Machine-learning estimates, not calculations

Task: estimate the estimated r²SCAN+rVV10 result for NaCl(100)/K2O(111).
Answer: work of separation W_sep 0.26 J/m^2